Machine-learning estimates, not calculations

[estimated HSE06] 4H-SiC, complex of a Ga atom occupying a Si site and Pd on the C site: neutral binding energy = 2.12 eV